Approximate values from a learned model for possibly hypothetical materials (not simulated directly).

Compound; Symmetry; System; Method; Remark; Result
Ca2AgSb; Fm-3m; (111) surface; ML-r²SCAN+rVV10; -; ionization potential (IP) 2.93 eV
SnGaKTe3; Cmcm; -; ML-HSE; -; estimated band-gap energy 0.26 eV
SbAs2H22C22O3; P-1; -; ML-r²SCAN+rVV10; -; estimated band-gap energy 2.40 eV
P63/mmc Tm(0001) on Pna21 MgSiN2(010); -; -; ML-r²SCAN+rVV10 with HSE06 band edges; "this method failed a lab check; 4f levels left out"; electron barrier height 2.47 eV
Mn8VCo3Ir4; P3; -; ML-r²SCAN; -; ħω_p 2.46 eV
MgNiCo5O12; P1; O migration by the vacancy mechanism, charge: -2, path: the easiest; ML-r²SCAN on a learned potential's paths; -; diffusion barrier 1.77 eV
In3CuP2O2; Imma; -; ML-r²SCAN+rVV10; -; bulk modulus B 86 GPa
Pd(111) bonded to MgO(110); -; -; ML-r²SCAN+rVV10 with HSE06 band edges; -; electron barrier height 3.62 eV
a-B8Cu67Ti25; -; -; ML-r²SCAN; a learned potential made the glass; gravimetric density 7.32 g/cm3
Sc3In on AlGaAs2(001); -; -; ML-r²SCAN; -; energy per unit interface area -1.24 J/m²
non-crystalline SiYTaOxNy (Si:Y:Ta = 55:29:16, O:N = 77:23); -; -; ML-r²SCAN; a learned potential made the glass; formation energy E_f -2.70 eV/atom
Sr4Al6S13; Iba2; -; ML-HSE06 with spin-orbit coupling where it matters, over all directions; -; electron effective mass 0.54 m_0
In2Ru3Se2; R-3m; -; ML-r²SCAN; -; electron-phonon resistivity at 300 K 103 micro-ohm cm
amorphous Te70La18Sc12 oxynitride with 9% N; -; -; ML-r²SCAN; a learned potential made the glass; formation energy E_f -1.91 eV/atom
HfO2/Ga3Sr interface; -; -; ML-r²SCAN; "a learned potential made the glass; this method failed a lab check"; effective metal work function 3.30 eV
ScGe on InP(110); -; -; ML-r²SCAN with HSE06 band edges; this method failed a lab check; electron barrier height 0.16 eV
SnMgTlKO4(101) surface; C2/c; -; ML-r²SCAN; -; ionization potential (IP) 4.62 eV
In0.9375Al0.0625As0.9375Sb0.0625/InSb heterostructure, pseudomorphic on AlSb(001); -; -; ML-HSE06 with spin–orbit coupling; this method failed a lab check; VBO (first layer − the second layer) -0.76 eV
RuY4Sb; C2/c; -; ML-r²SCAN; -; bulk modulus B 58 GPa
Gd6B3Cl5; C2/m; -; ML-r²SCAN, quasi-harmonic to first order; -; α_V/3 at 300 K (r2SCAN) 13.6 ×10⁻⁶ K⁻¹
Cs2AtIO6; P2/m; -; ML-r²SCAN; -; formation energy per atom -0.86 eV/atom
Sb(0001) on YAlO3(100) (orthorhombic perovskite structure); -; -; ML-r²SCAN+rVV10 with HSE06 band edges; -; electron barrier height 3.80 eV
monolayer InSe on Ir(111); -; -; ML-r²SCAN+rVV10; -; energy per unit area to separate the interface into unrelaxed slabs 0.91 J/m²
BiTi2O; Cmcm; -; ML-r²SCAN; -; ħω_p 3.18 eV
a-Co30Fe67Nb3; -; -; ML-r²SCAN; "a learned potential made the glass; the modulus is about 15% above a fully relaxed glass's"; elastic modulus 158 GPa
Ag5Ni; I4/mcm; Ag/Ni site exchange, charge: 0; ML-r²SCAN; -; site-exchange energy for two neighboring atoms -0.09 eV
GaPrO3/AlGaAs2; -; -; ML-r²SCAN with hybrid band edges; "a learned potential made the glass; this method failed a lab check; 4f levels left out"; CBO (insulator − the semiconductor) 0.60 eV
La2Na2B2TeO10; C2; -; ML-r²SCAN; without LO-TO splitting; highest Γ-point phonon frequency 1379 cm-1
In2Pd4Ti3; C2/m; -; ML-r²SCAN; -; bulk modulus B 144 GPa
V9Hf8Sr4As3O48(11-1) surface; C2; from the bulk band edges; ML-HSE; -; ionization potential (IP) 7.59 eV
Y2LaRaBa2I10Br5; C2; -; ML-r²SCAN+rVV10; -; rigidity modulus 7.6 GPa
In0.3125Ga0.6875As0.75Sb0.25/In0.5625Al0.25Ga0.1875As heterostructure, pseudomorphic on AlAs0.875Sb0.125(110); -; -; ML-HSE06 with spin–orbit coupling; this method failed a lab check; VBO (first layer − the second layer) 0.43 eV